ML-DFT-HSE06 predicts that Sn2GeOSe in P3m1 has an estimated VBM–CBM gap of 0.27 eV.
ML-DFT-HSE06 predicts that Cs3MoSe3 in Fddd has an estimated VBM–CBM gap of 1.36 eV.